Properties predicted by machine learning for real and hypothetical materials:

We ran ML-HSE06 on Ga₃SiO₆ (space group #148) and found that its estimated band-gap energy is 3.31 eV.
We ran ML-r²SCAN+rVV10 on Cs4Te2Se3S (space group P1) and found that its E_f is -1.00 eV atom⁻¹.
We ran an ML model of the study of a defect (r²SCAN, against HSE06's band edges) on the chlorine interstitial in Sr₂ZnO₃ (space group #15) (remark: further charges may be stable) and found that its defect formation energy at mid-gap under the most favorable growth conditions is 2.98 eV.
When the hafnium oxide–Nb₃Si interface is calculated with ML-r2SCAN (remark: a learned potential made the glass), the unrelaxed work of separation is 2.52 J/m2.
When Sc₃SbS₂ (space group #71) is calculated with ML-r2SCAN, the room-temperature resistivity is 36.5 μΩ·cm.
When C₁₂H₁₆O₃ (space group #2) is calculated with ML-r2SCAN, the modulus of rigidity (G) is 5.2 GPa.
We ran ML-r²SCAN with HSE06 band edges on the hydrogen interstitial in Sr₃W₂O₉ (space group #15) (remark: further charges may be stable) and found that its ε(+/0) − E_v is 3.72 eV.
When non-crystalline Sn₀.₇₈Ge₀.₁₄Zn₀.₀₈O₁.₉₂ is calculated with ML-r2SCAN (remark: a learned potential made the glass), the low-frequency dielectric constant is 14.0.
When Pd5B2 on O-terminated diamond(110) is calculated with ML-r2SCAN, the specific interfacial energy is 0.68 J/m2.
We ran ML-r2SCAN on the (102) surface of Nb4V2Mo2C3N3 (space group Pmmm) and found that its vacuum work function is 3.69 eV.
We ran ML-r²SCAN on a learned potential's paths on Ti migration by the interstitial mechanism in Ti3N (space group Pm-3n) (path: the easiest) and found that its migration energy is 0.41 eV.
When GaB2P3Se3S9 (space group P1) is calculated with ML-PBEsol+U, on the structure from r²SCAN, the electronic part of the relative permittivity (ε_el) is 6.20.
When Rb₇HgZrNb₇O₂₄ (space group #146) is calculated with ML-r²SCANh, the total (electronic + ionic) dielectric constant is 36.6.
We ran ML-r2SCAN on Ca2Ni8P3Pb3 (space group C2/c) and found that its E_f is -0.46 eV atom⁻¹.
When bromine on the sulfur site in Ba₂Nd₂P₂Se₆S₇ (space group #2) (at the defect's most favorable μ limit) is calculated with ML-r²SCAN+rVV10 with HSE06 band edges (remark: further charges may be stable), the defect formation energy at mid-gap is 1.19 eV.
When non-crystalline B₀.₇₂H₀.₁₅N₀.₀₈Si₀.₀₅ (1.759 g/cm3) is calculated with ML-r²SCAN+rVV10 (remark: a learned potential made the glass), the ΔE_f is 0.04 eV atom⁻¹.
We ran ML-r²SCAN+U on AcNiPuO₆ (space group #85) and found that its estimated band-gap energy is 1.50 eV.
We ran ML-r²SCAN with HSE06 band edges on the sulfur vacancy in Na₂Au₄S₃ (space group #12) (at the defect's most favorable μ limit) (remark: further charges may be stable) and found that its defect formation energy at mid-gap is 1.27 eV.
We ran ML-r2SCAN on amorphous Al43Zr30Hf27 oxide (remark: a learned potential made the glass) and found that its low-frequency dielectric constant is 16.1.
We ran ML-r²SCAN+U on MnBi₇O₂₄ (space group #2) and found that its estimated band-gap energy is 0.44 eV.
When the neutral aluminum vacancy in Al₂BP₃O₁₂ (space group #176) (at the Al-rich extreme) is calculated with ML-r2SCAN, the E_f is 14.93 eV.
When chlorine on the oxygen site in Rb₂WO₄ (space group #12) is calculated with ML-r²SCAN with HSE06 band edges (remark: further charges may be stable), the ε(0/-) − E_v is 5.16 eV.
We ran ML-r²SCAN with HSE06's shift on non-crystalline Si₀.₇₆B₀.₁₄In₀.₁O₁.₈₈ (remark: a learned potential made the glass; this method failed a lab check) and found that its estimated band gap energy by the Tauc method is 5.52 eV.
When Mg₆Ga₃Ag₃WSe₁₄ (space group #121) is calculated with ML-r²SCAN+rVV10 (remark: without LO-TO splitting), the highest phonon wavenumber at q = 0 (without LO–TO splitting) is 310 1/cm.